- HfPd3Mn8 (space group R3m, No. 160): ML-r²SCAN interconnect figure of merit ρλ 36.9 ×10⁻¹⁶ Ω m²
- MgIr3Ge2 (space group P6/mmm, No. 191): ML-r²SCAN interconnect figure of merit ρλ 12.4 ×10⁻¹⁶ Ω m²
- Ca2Rh6GeAs (space group C2/m, No. 12): ML-r²SCAN interconnect figure of merit ρλ 19.6 ×10⁻¹⁶ Ω m²
- Ca2Ni3PtIn4 (space group P-4m2): ML-r²SCAN interconnect figure of merit ρλ 14.2 ×10⁻¹⁶ Ω m²
- Hf2TiNiIr2Al3 (space group Amm2, No. 38): ML-r²SCAN interconnect figure of merit ρλ 52.9 ×10⁻¹⁶ Ω m²
- V4WRu (space group P4/mmm, No. 123): ML-r²SCAN interconnect figure of merit ρλ 9.8 ×10⁻¹⁶ Ω m²
- Sb2O4F (space group P6/mmm, No. 191): ML-r²SCAN interconnect figure of merit ρλ 37.4 ×10⁻¹⁶ Ω m²
- Ta2Nb2InPCSe (space group P2/m): ML-r²SCAN interconnect figure of merit ρλ 20.7 ×10⁻¹⁶ Ω m²